A fitted model's guesses for materials that may not exist (not first-principles results)

[ML-r2SCAN] Cd2Cr6K19O12F35 (C2/c): elastic stiffness constant C11 = 48 GPa
[ML-r2SCAN+U] Mn4Sr3O12 (P-3m1): elastic stiffness constant C11 = 289 GPa
[ML-r2SCAN] Ag8Co2Y (Pbam): elastic stiffness constant C11 = 145 GPa
[ML-r2SCAN] In3MgY5 (P6_3/mcm): elastic stiffness constant C11 = 107 GPa
[ML-r2SCAN+rVV10] InBi3Ag3Se8 (R-3m): elastic stiffness constant C11 = 93 GPa
[ML-r2SCAN and HSE06] Sm2Zn3CuTe4O15 (P1): elastic stiffness constant C11 = 116 GPa
[ML-r2SCAN] Ca4Fe2AsPdRh4 (Pc): elastic stiffness constant C11 = 146 GPa
[ML-r2SCAN] InNiLa (P-62m): elastic stiffness constant C11 = 104 GPa
[ML-r2SCAN+rVV10] Sc4Ti2Cu3Ni4P2Au (P4/nmm): elastic stiffness constant C11 = 235 GPa
[ML-r2SCAN] Bi2Zn3Rh2 (P6_3/mmc): elastic stiffness constant C11 = 156 GPa
[ML-r2SCAN] Ru7Ni2Y3 (R-3m): elastic stiffness constant C11 = 265 GPa
[ML-r2SCAN] ordered Hg0.5Cd0.5S (R3m): elastic stiffness constant C11 = 84 GPa